Rough figures, taken from calculations and perturbed at random.

Applied to a zirconium-for-indium substitution paired with hydrogen at an interstitial site in bixbyite indium oxide (Ia-3), approximate r2SCAN gives the E_b (positive if bound) for Zr_In¹⁺ + H_i¹⁺ -> (Zr_In–H_i)²⁺ as about -0.45 eV.
Method: approximate r2SCAN+rVV10 with HSE06 band edges; property: CBO (PdS2 − WSe2); structure: the 2D heterostructure PdS2/WSe2; value: about -0.7 eV.
The value we adopt for the approximate r2SCAN unrelaxed W_ad of a crystalline W3AlN4 electrode on a-Al2O3, interfacial oxygen 7 nm⁻² (remark: a learned potential made the glass) is 3.19 J m⁻².
Approximate HSE06 predicts the E_b (positive if bound) for neutral pair from neutral constituents for a tin-for-indium substitution paired with a zirconium-for-indium substitution in cubic indium oxide to be -0.42 eV.
For the (3-/4-) defect level below the bottom of the conduction band of a magnesium-for-gallium substitution paired with the gallium vacancy in 3C-gallium phosphide (remark: Mg_Ga–v_Ga can rearrange into a lower defect), approximate HSE06 yields about 1.16 eV.
The value we adopt for the approximate r2SCAN with hybrid band edges electron injection barrier of a GaN channel with an a-In0.6Al0.4O1.5 dielectric (remark: a learned potential made the glass; this method failed a lab check: barrier for electrons) is about -0.71 eV.
The approximate r2SCAN number for the segregation energy from bulk Si0.75Ge0.25 of In in place of Ge or Si at the interface of Si0.75Ge0.25 on Si(110) (0.6×10¹⁴ per cm²) (remark: the alloy is an ordered stand-in) is -0.01 eV.
The approximate HSE06 data give the E(dopant in In0.5Ga0.5P) − E(dopant in GaAs) for Sb substituting for As or P at the In0.5Ga0.5P/GaAs(001) interface (1.56×10¹⁴ per cm²) as about 0.13 eV.
Approximate r2SCAN+rVV10 with HSE06 band edges puts the VBO (SbI3 − Sb2Te3) for the 2D heterostructure Sb2Te3/SbI3 (remark: this method failed a lab check: barrier for holes) at -0.93 eV.
Turning to a fluorine-for-oxygen substitution paired with a silicon-for-zinc substitution in wurtzite zinc oxide (P63mc), the approximate HSE06 E_b (positive if bound) for neutral pair from neutral constituents amounts to about -1.8 eV.
If approximate r2SCAN is used for diffusion of the Ni_Ag-V_Ag complex in fcc silver, the resulting binding energy of the solute-vacancy pair (positive when bound) is 0.0 eV.
In approximate r2SCAN+rVV10 with HSE06 band edges, the CBO (ZrS2 − ZrSSe) associated with ZrS2 on ZrSSe is about 0.12 eV.
The approximate HSE06 E_b (positive if bound) for neutral pair from neutral constituents for Cl on O's site next to Nb on Zr's site in monoclinic ZrO2 (P21/c) is 1.06 eV.
The approximate r2SCAN functional places the grain boundary segregation energy for the lowest-energy site for Y solute in hcp Co at 650 K at about -1.4 eV.
The predicted VBO (In0.5625Ga0.4375As − In0.1875Al0.8125As0.75Sb0.25) for In0.5625Ga0.4375As/In0.1875Al0.8125As0.75Sb0.25 on In0.5Ga0.5As(001), using approximate HSE06 + spin-orbit coupling, is about 0.04 eV.
Question: For a beryllium-for-gallium substitution paired with an oxygen-for-arsenic substitution in zincblende gallium arsenide (F-43m), what is the lowest energy found at a separation of 4.7 Å relative to the nearest-neighbor pair (charge state 0) in approximate r2SCAN? Answer: about 0.6 eV.
